compound  space group  system  functional  result
tetragonal Mn3V  P4/mmm  -  ML-r2SCAN  second-order elastic constant C13 50 GPa
LaIn2SiSnAu3  C2/m  -  ML-r2SCAN  binding energy per atom relative to free atoms (SOC included) 3.8 eV/atom
Ba6Zn2PtAu6  Immm  -  ML-r2SCAN  D_calc 8.6 g/cc
NbN(10-11) [P-6m2]/NbB2(0001) [P6/mmm] interface  -  -  ML-r2SCAN+rVV10  shortest nearest-neighbour distance across the interface 2.4 Å
V4Ir3CuSb4  P-43m  -  ML-r2SCAN  net magnetization 0.08 T
Rb3BP2  Immm  -  ML-r2SCAN+rVV10  E 21 GPa
trigonal platinum diantimonide  P-3m1  -  ML-optB88-vdW  magnetization M 0.00 μB/atom
PtSe2(0001) [P-3m1]/Cu3Al(100) [Pmmn] interface  -  -  ML-r2SCAN+rVV10  work function difference (film minus the substrate) 0.0 eV
tetragonal CaThAl2B4O12  P-4m2  -  ML-r2SCAN  Debye temperature ΘD based on the mean phonon frequency ⟨ω⟩ 1081 K
monoclinic CoMnBi(PO4)3  Pm  -  ML-r2SCAN+U  magnetization M 0.08 μB/atom
orthorhombic BiRuO4  Pbcn  -  ML-r2SCAN  energy of the lowest non-ferromagnetic order relative to the ferromagnetic state -155 meV per magnetic atom
SrCo2SnO6  R-3  at 300 K  ML-r2SCAN  frequency below which phonons contribute 50% of κL 84 cm⁻¹